ML-DFT (r2SCAN) gives BeSi₅As₂ [P4̄m2] (temperature: 300) an isotope-pure κph at T = 300 K, averaged over directions (BTE, r2SCAN) of 77 W m-1 K-1. ML-r²SCAN+rVV10 gives two-layer LiAlP₂S₆ (remark: this method failed a lab check) a work of separation of 0.23 J m-2. ML-DFT (r2SCAN) gives LuB₃C [P4/mbm] a formation energy of -0.5 eV atom⁻¹. ML-DFT (r2SCAN) predicts that In as a dilute alloying solute in fcc Pt has a solution energy referenced to the solute's elemental chemical potential of -1.7 eV. ML-hybrid DFT (HSE06) gives F on O's site in KMn3V3NiAs6O26 [R3] (remark: further charges may be stable) a (0/+) thermodynamic transition level above the valence band edge of 1.4 eV. ML-r²SCAN+rVV10 gives Li4Ca3HfMg9Te16 [P1] an effective mass of holes of 1.1 m₀. ML-DFT (r2SCAN) predicts that V₂SrO₆ [P3̄1m] (at T = 300 K) has a lattice thermal conductivity without isotope scattering of 3.1 W m-1 K-1. an ML model of an optimally tuned hybrid with spin-orbit coupling predicts that La₂GeS₅ [P2₁/c] has an estimated bandgap energy of 3.4 eV. ML-DFT (r2SCAN) gives the NbTe₂/Si(001) interface a specific interfacial energy of 1.0 J m-2. ML-r²SCAN+rVV10 gives P21/c Pt5Se4(001) on P-3m1 CaZn2P2(0001) (remark: this method failed a lab check) a work of separation of 0.9 J m-2. ML-DFT (r2SCAN) predicts that Cu₃Si₃B₂ [R3̄m] has a formation energy of 0.1 eV atom⁻¹. ML-hybrid DFT (HSE06) predicts that Eu₃₁Sn₁₅TcSi₁₆O [P1] has an estimated bandgap energy of 0.0 eV. ML-DFT (r2SCAN) gives CaIr2Sn2 [P4/nmm] a plasma frequency ωp of 3.7 eV. ML-hybrid DFT (HSE06) predicts that interstitial O in Gd3YScGa5O15 [Ia-3d] (remark: further charges may be stable) has a (0/+) thermodynamic transition level above the valence band edge of 0.9 eV. ML-hybrid DFT (HSE06) predicts that IrPTe₃ [C2/m] has an estimated bandgap energy of 0.4 eV. ML-r²SCAN+rVV10 predicts that BaRb₂I₄ [C2/m] has an effective mass of holes of 2.6 m₀. ML-hybrid DFT (HSE06) gives Er2TiS5 [C2/c] (remark: 4f levels left out) an estimated bandgap energy of 1.4 eV. ML-r²SCAN with hybrid band edges predicts that the interface between amorphous Ti₀.₈P₀.₂O₂.₁ and 4H-SiC (remark: a learned potential made the glass; this method failed a lab check) has an electron barrier from 4H-SiC into Ti₀.₈P₀.₂O₂.₁ of 0.1 eV. an ML model of a dielectric-dependent hybrid with spin–orbit coupling predicts that the β-Al₀.₂₅In₀.₅Ga₁.₂₅O₃/β-(Al₀.₇₅In₀.₂₅)₂O₃ interface (substrate: β-Ga₂O₃(001)) (remark: this method failed a lab check) has a hole barrier from β-Al₀.₂₅In₀.₅Ga₁.₂₅O₃ into β-Al₁.₅In₀.₅O₃ of 0.5 eV. ML-DFT (r2SCAN) gives Al₅Pt₃Sc₂ [Ibam] a shear modulus of 47 GPa. ML-DFT (r2SCAN) predicts that P₂Ni₆Rh [Fmmm] has a plasma frequency ωp of 3.7 eV. ML-DFT (r2SCAN) predicts that the Ni₅Ga₃/InAs(001) interface has a specific interfacial energy of 1.0 J m-2. ML-DFT (r2SCAN) gives a (105)-oriented Lu₂Ba₃O₅S surface [P4/mmm] (from the bulk band edges) an ionization potential (IP) of 3.2 eV. ML-DFT (r2SCAN) gives a (112)-oriented YTaTe₂Sn₂ surface [I4̄2d] an E_surf of 0.6 J m-2. ML-r²SCAN+rVV10 predicts that Cs₅BrF₄ [C2/m] has a bulk modulus of 21 GPa. ML-hybrid DFT (HSE06) predicts that substitutional N on the Ge site (N_Ge) in Be₂Ge₂AsP₃ [C2] (remark: further charges may be stable) has a (0/+) thermodynamic transition level above the valence band edge of 0.4 eV. ML-r²SCAN with HSE06 band edges predicts that the La₅Si₃/AlGaN₂(0001̄) interface (remark: this method failed a lab check) has an n-type SBH of 2.1 eV. ML-HSE06 with spin–orbit coupling gives the GaAs/In₀.₁₈₇₅Al₀.₈₁₂₅As₀.₁₂₅P₀.₈₇₅ interface (substrate: GaAs(001)) (remark: this method failed a lab check) a hole barrier from GaAs into In₀.₁₈₇₅Al₀.₈₁₂₅As₀.₁₂₅P₀.₈₇₅ of 0.8 eV. ML-r²SCAN+rVV10 predicts that a-Y₀.₇₄Si₀.₂₆O₁.₆₃ (remark: a learned potential made the glass) has a dens. of 4.6 g/cm^3. ML-DFT (r2SCAN) predicts that the (201) surface of WMo2O8 [Cmmm] has a vacuum work function of 5.6 eV. ML-r²SCAN+rVV10 gives a-Ge₀.₃₆S₀.₂₆As₀.₂₅Se₀.₁₃ (remark: a learned potential made the glass) a ΔE_form of -0.1 eV atom⁻¹. ML-DFT (r2SCAN) predicts that a dilute Hf solute in In [I4/mmm] has a solution energy referenced to the solute's elemental chemical potential of 0.1 eV.